Crystal & Symmetry & Theory & Remark & top zone-centre optical mode [cm^-1] \\
\hline
C$_6$H$_5$BKN$_3$ & P$\bar{1}$ & ML-r2SCAN & without LO-TO splitting & 3287 \\